Sr3GeO (space group Pnma); ML-r2SCAN; gravimetric heat capacity at constant volume (298 K) 0.33 kJ/(kg K)